# Neural-network predictions for possibly hypothetical materials

[ML-r2SCAN+rVV10 with HSE06 band edges] film of Pm-3m LuMg(100) on Fd-3m MgIn2S4(100) (remark: this method failed a lab check): electron barrier height = 0.13 eV
[ML-r2SCAN+rVV10 with HSE06 band edges] film of Im-3m Fe(110) on Pnma Sr2Sn(100) (remark: this method failed a lab check): electron barrier height = 0.04 eV
[ML-r2SCAN+rVV10 with HSE06 band edges] Ccce AuSn4(001) on Pmn21 Cu2HgSiS4(010) (remark: this method failed a lab check): electron barrier height = 0.43 eV
[ML-r2SCAN+rVV10 with HSE06 band edges] film of I4/mcm CoSn2(110) on P-4m2 InGaAs2(112) [zincblende (110)] (remark: this method failed a lab check): electron barrier height = 0.11 eV
[ML-r2SCAN+rVV10 with HSE06 band edges] P6/mmm MgB2(10-11) on Ia-3 In2O3(110) (remark: this method failed a lab check): electron barrier height = -0.49 eV
[ML-r2SCAN+rVV10 with HSE06 band edges] film of P42/mnm RuO2(101) on Pnna GeAsSe(001) (remark: this method failed a lab check): electron barrier height = 1.03 eV
[ML-r2SCAN+rVV10 with HSE06 band edges] film of P-6m2 MoP(10-10) on Fm-3m CsF(100) (remark: this method failed a lab check): electron barrier height = 5.00 eV
[ML-r2SCAN+rVV10 with HSE06 band edges] P21/m NbSe3(001) on Pm-3m SrZrO3(100) (remark: this method failed a lab check): electron barrier height = 3.35 eV
[ML-r2SCAN+rVV10 with HSE06 band edges] Fm-3m Th(111) on I-42d AgAlSe2(101) (remark: this method failed a lab check): electron barrier height = 0.41 eV
[ML-r2SCAN+rVV10 with HSE06 band edges] film of I4/mmm NbGa3(112) on Fm-3m SnTe(100) (remark: this method failed a lab check): electron barrier height = 0.27 eV
[ML-r2SCAN+rVV10 with HSE06 band edges] film of Fm-3m Cu(111) on Fm-3m Cs2ZrCl6(111) (remark: this method failed a lab check): electron barrier height = 1.15 eV
[ML-r2SCAN+rVV10 with HSE06 band edges] film of Pbcn W2C(101) on Cc Ga2Se3(010) (remark: this method failed a lab check): electron barrier height = 0.87 eV
[ML-r2SCAN+rVV10 with HSE06 band edges] film of I41md TaAs(001) on Cmc21 Cs2S3(110) (remark: this method failed a lab check): electron barrier height = 1.86 eV
[ML-r2SCAN+rVV10 with HSE06 band edges] P4/mmm FePt(001) on Pnma Sb2Se3(100) (remark: this method failed a lab check): electron barrier height = 0.70 eV
[ML-r2SCAN+rVV10 with HSE06 band edges] film of Fm-3m CoSi2(110) on Pnma Ca3AsN(100) (remark: this method failed a lab check): electron barrier height = 1.39 eV
[ML-r2SCAN+rVV10 with HSE06 band edges] Pnma PtSi(100) on P63mc CdS(10-10) (remark: this method failed a lab check): electron barrier height = 0.53 eV
[ML-r2SCAN+rVV10 with HSE06 band edges] Fd-3m LaNi2(100) on Pmn21 Ag3AsS4(010) (remark: this method failed a lab check): electron barrier height = 0.41 eV
[ML-r2SCAN+rVV10 with HSE06 band edges] film of Cmcm CaTi2O4(001) on Fm-3m CaSe(100), coincidence cell 2 (remark: this method failed a lab check): electron barrier height = 0.47 eV
[ML-r2SCAN+rVV10 with HSE06 band edges] Pm-3m VTc(110) on Pmn21 Cu2CdGeS4(110) (remark: this method failed a lab check): electron barrier height = 0.64 eV
[ML-r2SCAN+rVV10 with HSE06 band edges] film of Fd-3m ZrW2(100) on Amm2 BaTiO3(010) (remark: this method failed a lab check): electron barrier height = 0.18 eV
[ML-r2SCAN+rVV10 with HSE06 band edges] film of P63/mmc Ti2InN(0001) on F-43m BP(111)B (remark: this method failed a lab check): electron barrier height = 0.77 eV
[ML-r2SCAN+rVV10 with HSE06 band edges] film of Fm-3m YH2(110) on P4mm BaTiO3(100) (remark: this method failed a lab check): electron barrier height = 0.04 eV
[ML-r2SCAN+rVV10 with HSE06 band edges] film of Pm-3m TmIn3(110) on R-3m NaHF2(01-12) (remark: this method failed a lab check; 4f levels left out): electron barrier height = 1.24 eV
[ML-r2SCAN+rVV10 with HSE06 band edges] Pm-3m BaNbO3(100) on Fm-3m RbCl(100) (remark: this method failed a lab check): electron barrier height = 1.06 eV
[ML-r2SCAN+rVV10 with HSE06 band edges] film of C2/m Nb6C5(021) on Pm-3m ScF3(110) (remark: this method failed a lab check): electron barrier height = 1.80 eV
[ML-r2SCAN+rVV10 with HSE06 band edges] film of Pm-3m ScPt(110) on Fddd BaAu2P4(001) (remark: this method failed a lab check): electron barrier height = 0.33 eV
[ML-r2SCAN+rVV10 with HSE06 band edges] film of Im-3m Ta(100) on I4/mmm Ca2ZnN2(001) (remark: this method failed a lab check): electron barrier height = 0.48 eV
[ML-r2SCAN+rVV10 with HSE06 band edges] film of R-3m Bi(01-12) on Pnma Sb2Se3(100) (remark: this method failed a lab check): electron barrier height = 0.18 eV
[ML-r2SCAN+rVV10 with HSE06 band edges] film of I4/mmm In(110) on P-43m Cu3VS4(100) (remark: this method failed a lab check): electron barrier height = 0.66 eV
[ML-r2SCAN+rVV10 with HSE06 band edges] film of Pm-3m NiAl(110) on P4/nmm WO3(001) (remark: this method failed a lab check): electron barrier height = -0.80 eV
[ML-r2SCAN+rVV10 with HSE06 band edges] film of Fm-3m TiN(100) on F-43m ZnSe(110) (remark: this method failed a lab check): electron barrier height = 0.47 eV
[ML-r2SCAN+rVV10 with HSE06 band edges] film of Fm-3m Rh(100) on Ia-3 Gd2O3(110) (remark: this method failed a lab check; 4f levels left out): electron barrier height = 2.33 eV